| compound | theory | remark | estimated gap without tail states [eV] |
|---|---|---|---|
| amorphous Ge43As8Sb7Te20S22 | ML-r2SCAN+D3 | a learned potential made the glass | 1.17 |